Machine-learning estimates, not calculations

According to ML-HSE06, the nearest-neighbour pair of an extra Si atom between lattice sites and an extra Co atom between lattice sites in silicon (remark: shallow levels aren't counted) has a 0/-1 thermodynamic level (from VBM) of 0.95 eV.